Estimated by a model fitted to DFT

Migration of interstitial Re in SiC (F-43m) (3C, charge +1) was studied in ML-estimated r2SCAN, where its migration barrier equals 2.1 eV.

A complex of Al replacing Y and vanadium at an interstitial site in cubic O₃Y₂ was studied in ML-predicted HSE06, where its binding energy of the complex (positive = bound) for (Al(Y)-vanadiumᵢ)⁻¹ from Al(Y)⁰ + vanadiumᵢ⁻¹ equals 1.28 eV.

Within ML-predicted HSE06, the Ca_Al-Mo_Al pair in alpha-Al2O3 (remark: shallow levels aren't counted) is found to have a -1/-2 ionization level above the VBM of 6.71 eV.

Within ML-estimated HSE06, the nearest-neighbour pair of the Li_i defect and Mg substituting for Ce in fluorite CeO2 is found to have a complex binding energy for total charge +1 of 0.77 eV.

Br substituting O and migrating via a O vacancy in charge state +3 in Sc2O3 (Ia-3) (bixbyite) was studied in ML-predicted r2SCAN, where its kinetic barrier to long-range diffusion equals 2.05 eV.

A F_i interstitial next to an extra, interstitial Fe atom in diamond cubic Si (Fd-3m) was studied in ML-HSE06, where its charge-neutral pair binding energy equals 1.26 eV.

Within ML-estimated HSE06, Nb on Zn's site next to S on Se's site in zinc-blende ZnSe is found to have a binding energy (positive if they attract) (Fermi level at the valence band's top) of 0.17 eV.

S occupying one O site adjacent to one C atom in an interstitial position in monoclinic HfO2 was studied in ML-estimated HSE06 (remark: shallow levels aren't counted), where its -3/-4 charge-state transition energy above the VBM equals 5.65 eV.

Interstitial Cu [+2] in GaN (P63mc) (wurtzite) was studied in ML-r2SCAN, where its kinetic barrier to long-range diffusion equals 0.81 eV.

Within ML-r2SCAN, interstitial Hf atoms carrying total charge 0 in Ge (diamond-cubic) is found to have a long-range migration barrier of 1.76 eV.

Cl on N's site next to a vacancy of N in c-BN was studied in ML-estimated HSE06, where its binding energy (positive if they attract) (between neutral defects) equals 3.29 eV.

La substituting Ga and migrating via a Ga vacancy, q = -3 in zinc-blende GaP was studied in estimated r2SCAN, where its kinetic barrier to long-range diffusion equals 2.47 eV.

Within ML-r²SCAN, vanadium migration by the interstitial mechanism in Si2N2O (Cmc21) (orthorhombic, charge 0) is found to have a migration barrier of 0.65 eV.

Bromine migration by the interstitial mechanism in WS2 (P63/mmc) (bulk 2H, charge +1) was studied in ML-HSE06, where its migration enthalpy equals 0.75 eV.

Within surrogate HSE06, the Ti_Zr-Na_i complex in monoclinic ZrO2 (P21/c) (remark: shallow levels aren't counted) is found to have a +2/+1 thermodynamic level (from VBM) of 0.3 eV.

Within ML-estimated HSE06, the nearest-neighbour pair of N at an interstitial site and a single Li atom replacing Al in wurtzite AlN is found to have a binding energy for Li_Al(+1) + N_i(+2) → Li_Al–N_i(+3) of 2.9 eV.

The first-neighbour pair formed by a single H interstitial and Mo on the Ga sublattice in β-Ga2O3 was studied in ML-predicted HSE06, where its neutral-state association energy equals 0.1 eV.

Mo at an interstitial site in the first coordination shell of the Na_i defect in 2H-MoS2 (P63/mmc) was studied in ML-HSE06 (remark: shallow levels aren't counted), where its location of ε(+3/+2) above the valence band edge equals 0.46 eV.

An O vacancy beside P substituting for Al in rhombohedral LaAlO3 was studied in estimated HSE06, where its charge-neutral pair binding energy equals 0.74 eV.

A complex of a K_Si substitution and substitutional Ti on the Hf sublattice in hafnon, HfSiO4 was studied in estimated HSE06 (remark: shallow levels aren't counted), where its CBM-referenced depth of ε(+1/0) equals 5.85 eV.

Within ML-HSE06, a Si atom occupying a Ga site paired with Zn on the Ga site in CuAu-I ordered InGaAs2 (P-4m2) (an ordered alloy) is found to have a binding energy with the Fermi level at the conduction band's bottom of 0.29 eV.

An extra O atom between lattice sites and a single Ca atom replacing Si on neighbouring sites in low quartz (SiO2) was studied in ML-estimated HSE06 (remark: shallow levels aren't counted), where its thermodynamic charge transition level (-2/-4) from the valence band equals 5.77 eV.

Within ML-predicted HSE06, a nearest-neighbor pair of Nb on the Al site and a B_Al substitution in zinc-blende AlAs (remark: shallow levels aren't counted) is found to have a transition level for +2/+1 relative to the VBM of 0.58 eV.

Within ML-predicted HSE06, Be on Si's site next to interstitial Mn in β-Si3N4 (remark: shallow levels aren't counted) is found to have a -1/-2 level, VBM-referenced of 4.8 eV.

The 1NN complex of the Sr-on-Zr substitution with Ta occupying one Hf site in HfZrO4 (Pc) (an ordered alloy) was studied in ML-HSE06, where its association energy for Sr_Zr(0) + Ta_Hf(+1) → Sr_Zr–Ta_Hf(+1) equals 0.27 eV.

Within estimated HSE06, one Na atom in an interstitial position paired with N occupying one O site at nearest-neighbour distance in hexagonal GeO2 (remark: shallow levels aren't counted) is found to have a transition level for +1/0 relative to the VBM of 2.43 eV.

The Ni_Sr-Te_O complex in tetragonal SrTiO3 was studied in estimated HSE06, where its E_B (neutral) equals 0.89 eV.

Within ML-predicted HSE06, Ta substituting for Zn directly beside a single Sc atom replacing Zn in crystalline InGaZnO4, with Ga and Zn ordered in rows is found to have a fixed-charge binding energy (q = +4) of -0.7 eV.

A complex of the B_Sn substitutional defect and an interstitial F atom at nearest-neighbour separation in rutile SnO2 was studied in ML-estimated HSE06 (remark: shallow levels aren't counted), where its transition level above valence band (+1/0) equals 0.46 eV.

The In_Ga-N_i pair in zinc-blende GaAs was studied in ML-estimated HSE06, where its energy lowering upon pairing, In_Ga(0) + N_i(-1) → In_Ga–N_i(-1) equals 0.06 eV.

Within surrogate HSE06, Al at a site normally held by Cd as a nearest neighbour of the Al-on-Cd substitution in cubic CdTe is found to have a binding energy for all-neutral constituents of -0.26 eV.

An O atom occupying a S site paired with a F_i interstitial in zinc-blende ZnS (F-43m) was studied in ML-predicted HSE06, where its binding energy (positive if they attract) (Fermi level at the conduction band's bottom) equals 0.46 eV.